Surrogate-model predictions

With ML-estimated r2SCAN+rVV10, we obtain for the hexagonal LaGa2(10-12)/orthorhombic FeAl3Si2(001) interface an interfacial work of separation of 2.63 J/m2.
With ML-estimated r2SCAN+rVV10, we obtain for P213 FeSi(100) on I4/mmm Ba2PbO4(001) an interfacial work of separation of 2.34 J/m2.
Calculations on the cubic V3Ge(111)/rhombohedral ferric oxide (0001) interface with ML-estimated r2SCAN+rVV10 (remark: this method failed a lab check: work of separation) yield an interfacial work of separation of 3.49 J/m2.
Calculations on the hexagonal yttrium diboride (11-20)/cubic holmium monotelluride (100) interface with ML-estimated r2SCAN+rVV10 yield an interfacial work of separation of 1.56 J/m2.
Calculations on Ima2 Ba2In2O5(100) on Pbcn Rh2S3(100) with ML-estimated r2SCAN+rVV10 yield an interfacial work of separation of 1.71 J/m2.
With ML-estimated r2SCAN+rVV10, we obtain for the cubic LaMg(110)/orthorhombic Zn2PN3(100) interface (remark: this method failed a lab check: work of separation) an interfacial work of separation of 1.96 J/m2.
Calculations on the tetragonal indium(110)/orthorhombic Pd3S(111) interface with ML-estimated r2SCAN+rVV10 yield an interfacial work of separation of 2.84 J/m2.
With ML-estimated r2SCAN+rVV10, we obtain for Ag(001) on Li2O(111) (antifluorite structure) (remark: this method failed a lab check: a work of adhesion's change between two substrates) an interfacial work of separation of 0.67 J/m2.
With ML-estimated r2SCAN+rVV10, we obtain for the hexagonal gallium nitride (0001)A/trigonal Hf2N2S(0001) interface an interfacial work of separation of 3.22 J/m2.
Calculations on the cubic silver(110)/orthorhombic zirconium monogermanide (001) interface with ML-estimated r2SCAN+rVV10 yield an interfacial work of separation of 1.91 J/m2.
With ML-estimated r2SCAN+rVV10, we obtain for I4/m Nb4N5(100) on P63/mmc Be(10-10) an interfacial work of separation of 3.09 J/m2.
Calculations on the orthorhombic Cu3Al(001)/cubic rhodium(110) interface with ML-estimated r2SCAN+rVV10 yield an interfacial work of separation of 3.99 J/m2.
With ML-estimated r2SCAN+rVV10, we obtain for the tungsten(110) [Im-3m]/rhombohedral potassium lanthanum sulfide (10-14) interface (remark: this method failed a lab check: work of separation) an interfacial work of separation of 1.16 J/m2.
With ML-estimated r2SCAN+rVV10, we obtain for the tetragonal ditungsten boride (101)/cubic HoTl(100) interface an interfacial work of separation of 3.84 J/m2.
With ML-estimated r2SCAN+rVV10, we obtain for the orthorhombic strontium stannate (001)/cubic sodium sulfide (110) interface an interfacial work of separation of 0.93 J/m2.
Calculations on Fm-3m Ir(111) on P-62m Pt2Ge(10-10) with ML-estimated r2SCAN+rVV10 yield an interfacial work of separation of 3.75 J/m2.
Calculations on V-terminated trivanadium silicide (111) with an Al3Sc(111) overlayer with ML-estimated r2SCAN+rVV10 (remark: this method has passed no lab check, and failed one on pairs that react) yield an interfacial work of separation of 3.2 J/m2.
With ML-estimated r2SCAN+rVV10, we obtain for the tetragonal trinickel phosphide (110)/cubic tantalum carbide (100) interface an interfacial work of separation of 2.38 J/m2.
Calculations on the orthorhombic barium metaplumbate (110)/cubic cesium bromide (110) interface with ML-estimated r2SCAN+rVV10 yield an interfacial work of separation of 0.53 J/m2.
Calculations on the cubic YNi2(111)/rhombohedral GST124(0001) interface with ML-estimated r2SCAN+rVV10 (remark: this method failed a lab check: work of separation) yield an interfacial work of separation of 1.96 J/m2.
With ML-estimated r2SCAN+rVV10, we obtain for the orthorhombic titanium monosilicide (001)/orthorhombic nickel germanide (011) interface an interfacial work of separation of 2.17 J/m2.
Calculations on the hexagonal Ca5P3O12F(11-20)/tetragonal bismuth oxyselenide (112) interface with ML-estimated r2SCAN+rVV10 yield an interfacial work of separation of 0.81 J/m2.
With ML-estimated r2SCAN+rVV10, we obtain for tin dioxide (101) with a cerium(111) overlayer (remark: this method failed a lab check: a work of adhesion's change between two substrates) an interfacial work of separation of 5.94 J/m2.
Calculations on the cubic LaMg(110)/cubic Pd3Sn(111) interface with ML-estimated r2SCAN+rVV10 yield an interfacial work of separation of 2.68 J/m2.
Calculations on the rhombohedral Ga3PO7(11-20)/tetragonal cobalt(II) fluoride (100) interface with ML-estimated r2SCAN+rVV10 yield an interfacial work of separation of 1.26 J/m2.
With ML-estimated r2SCAN+rVV10, we obtain for the orthorhombic diniobium carbide (100)/hexagonal tungsten diboride (0001) interface an interfacial work of separation of 4.61 J/m2.
Calculations on the hexagonal YGa2(0001)/hexagonal Y5Si3(0001) interface with ML-estimated r2SCAN+rVV10 yield an interfacial work of separation of 2.24 J/m2.
With ML-estimated r2SCAN+rVV10, we obtain for the rhombohedral diyttrium carbide (0001)/orthorhombic tantalum monoboride (010) interface an interfacial work of separation of 3.59 J/m2.
With ML-estimated r2SCAN+rVV10, we obtain for B-terminated dimolybdenum boride (001) with an aluminum(001) overlayer (remark: this method has passed no lab check, and failed one on pairs that react) an interfacial work of separation of 3.36 J/m2.
With ML-estimated r2SCAN+rVV10, we obtain for the hexagonal ZrNi3(10-10)/hexagonal holmium(0001) interface an interfacial work of separation of 3.82 J/m2.
Calculations on dititanium nitride (110) with an indium(101) overlayer with ML-estimated r2SCAN+rVV10 (remark: this method has passed no lab check, and failed one on pairs that react) yield an interfacial work of separation of 2.73 J/m2.
Calculations on I4/mcm Ta5Si3(211) on I4/mmm La2BiO2(101) with ML-estimated r2SCAN+rVV10 yield an interfacial work of separation of 2.04 J/m2.